{"formula": "monoclinic BeHg₁₆S₈Se₁₆Zn₇", "sg": "Pm, No. 6", "xc": "ML-HSEsol", "estimated energy band gap [eV]": 0.78}
{"formula": "monoclinic F₆GaNa₃", "sg": "P2₁/c, No. 14", "xc": "ML-HSE06", "estimated energy band gap [eV]": 8.73}
{"formula": "Ca9Ga2O12", "sg": "P-3m1", "xc": "ML-HSE06", "estimated energy band gap [eV]": 4.18}
{"formula": "rhombohedral S₄SnSr₃", "sg": "R-3m, No. 166", "xc": "ML-HSE06", "estimated energy band gap [eV]": 2.40}
{"formula": "tetragonal MnO₁₆SrZn₁₄", "sg": "I4/m, No. 87", "xc": "ML-HSE06", "estimated energy band gap [eV]": 1.30}
{"formula": "rhombohedral Fe₃LaRhSb₁₂", "sg": "R-3, No. 148", "xc": "ML-DD-r2SCANH with spin-orbit coupling", "estimated energy band gap [eV]": 0.44}
{"formula": "CsLi3TiS4", "sg": "P21/m", "xc": "ML-HSEsol", "estimated energy band gap [eV]": 3.56}
{"formula": "orthorhombic N₃TaTi", "sg": "Pnma, No. 62", "xc": "ML-HSE06", "estimated energy band gap [eV]": 0.20}
{"formula": "CdGaBiO4", "sg": "C2", "xc": "ML-HSEsol", "estimated energy band gap [eV]": 3.59}
{"formula": "orthorhombic GaN₄NaSn₂", "sg": "Fdd2, No. 43", "xc": "ML-HSE06", "estimated energy band gap [eV]": 1.71}
{"formula": "orthorhombic As₂Cs₉Se₁₅V₃", "sg": "Pnma, No. 62", "xc": "ML-DD-r2SCANH with spin-orbit coupling", "estimated energy band gap [eV]": 2.77}
{"formula": "monoclinic AuCuSe₂", "sg": "C2/m, No. 12", "xc": "ML-HSE06", "estimated energy band gap [eV]": 0.00}